{"formula": "monoclinic Ho2ZnS4", "sg": "P2_1, monoclinic", "xc": "ML-r2SCAN and r2SCAN+rVV10", "static permittivity": 14.3}
{"formula": "Gd2Ti2O5S2", "sg": "Pnma", "xc": "ML-HSE06", "static permittivity": 31.4}
{"formula": "Sr6GaAl(BO3)6", "sg": "R-3", "xc": "ML-r2SCANh", "static permittivity": 9.4}
{"formula": "trigonal K3NdV2O8", "sg": "P-3m1, trigonal", "xc": "ML-r2SCAN", "static permittivity": 13.3}